Rough figures, taken from calculations and perturbed at random

We ran approximate hybrid DFT (HSE06) on Mg on Zn's site next to interstitial O in InGaZnO4 (space group P2/m) (an ordered alloy) and found that its (+/0) defect level above the top of the valence band is 0.8 eV. We ran approximate hybrid DFT (HSE06) on the zinc-yttrium pair (Zn_Al–Y_Al) in α-Al2O3 and found that its (2+/+) defect level above the top of the valence band is -0.05 eV.